# Output of a DFT surrogate for possibly hypothetical materials (not first-principles results)

1. monoclinic vanadium dioxide [P2_1/c]: ML-r²SCAN+U, with PBEsol+U's ε∞ static dielectric constant ε0 53.5
2. rhombohedral B7 Pd8 Si1 W4 [R3m]: ML-r2SCAN G 92 GPa
3. cubic Au3 Sb4 Y3 [I-43d], Ag incorporated on the Y sublattice (Ag_Y), in the growth that favours it most: ML-r²SCAN with HSE06 band edges (remark: further charges may be stable) formation energy with the Fermi level at midgap 1.30 eV
4. PaO(AsO4) [C2/c]: ML-r²SCAN+rVV10 static dielectric constant ε0 10.5
5. orthorhombic Hg2 Mg1 O4 Tl2 [Ibam]: ML-r²SCAN+rVV10 ΔHf -1.10 eV per atom
6. junction between NaNbO3 and Pb0.5Ba0.5HfO3, (001) orientation, at the in-plane lattice constant of SrTiO3: an ML model of a dielectric-dependent hybrid + SOC (remark: this method failed a lab check) band offset CBM(second layer) − CBM(first layer) 1.05 eV
7. Cu2SiSe3 [P4/nmm], neutral Se vacancy, Se-rich: ML-r²SCAN+rVV10 formation energy E_f 2.09 eV
8. junction between Ge and ZnS0.25Se0.625Te0.125, (001) orientation, at the in-plane lattice constant of Si0.5Ge0.5: ML-HSE06 + SOC (remark: this method failed a lab check) band offset VBM(first layer) − VBM(second layer) 1.33 eV
9. MnFeNi4 [P4/mmm], (110) surface: ML-r2SCAN WF 4.72 eV
10. monolayer MoTe2 contacted by Al(100): ML-r²SCAN+rVV10 with HSE06 band edges (remark: this method failed a lab check) electron Schottky barrier 0.63 eV
11. a-ZrO2/crystalline TiW interface, interfacial oxygen 2 nm⁻²: ML-r2SCAN (remark: a learned potential made the glass) rigid work of separation 4.13 J m-2
12. orthorhombic Li1 Ni1 O9 V3 [Ama2]: ML-PBEsol predicted band gap 1.03 eV